Estimated by a model fitted to DFT

Calculations on VIr₃(100) (Pm-3m) with a MnAs(10-10) (P6₃/mmc) overlayer with estimated r2SCAN+rVV10 yield a separation work of 3.52 J/m2.

With estimated r2SCAN+rVV10, we obtain for Cd(0001) (P6₃/mmc) with an YB₆(111) (Pm-3m) overlayer a separation work of 0.93 J/m2.

With estimated r2SCAN+rVV10, we obtain for PtSn(10-10) (P6₃/mmc) with a PrMg(100) (Pm-3m) overlayer a separation work of 2.65 J/m2.

Calculations on Im-3m V(110) on Fddd RuGa2(001) with estimated r2SCAN+rVV10 (remark: this method failed a lab check: work of separation) yield a separation work of 4.57 J/m2.

With estimated r2SCAN+rVV10, we obtain for Sr₂TiO₄(001) (I4/mmm) with a Ba₂MgWO₆(100) (Fm-3m) overlayer a separation work of 2.77 J/m2.

Calculations on ZnPtF₆(01-12) (R-3) with a BaAg₅(11-21) (P6/mmm) overlayer with estimated r2SCAN+rVV10 (remark: this method failed a lab check: work of separation) yield a separation work of 2.19 J/m2.

With estimated r2SCAN+rVV10, we obtain for Ga(010) on NiGe(111) (MnP structure) (remark: this method has passed no lab check, and failed one on pairs that react) an ideal work of separation (W_sep) of 1.91 J/m2.

With estimated r2SCAN+rVV10, we obtain for Cu₂ZnSnS₄(100) (I-4) with a Pd₄Se(110) (P-42₁c) overlayer (remark: this method failed a lab check: work of separation) a separation work of 2.23 J/m2.

With estimated r2SCAN+rVV10, we obtain for IrSi(011) (Pnma) with a NdHg(100) (Pm-3m) overlayer a separation work of 3.25 J/m2.

With estimated r2SCAN+rVV10, we obtain for I4/mmm Mn2Au(001) on R-3c IrF3(10-14) (remark: this method failed a lab check: work of separation) a separation work of 3.77 J/m2.

Calculations on Pnnm Ti2Se(010) on P-3m1 Er2O2Se(0001) with estimated r2SCAN+rVV10 (remark: this method failed a lab check: work of separation) yield a separation work of 1.86 J/m2.

With estimated r2SCAN+rVV10, we obtain for Pt(001) deposited on N-terminated tungsten carbide-structured TaN(10−12) (remark: this method has passed no lab check, and failed one on pairs that react) an ideal work of separation (W_sep) of 2.64 J/m2.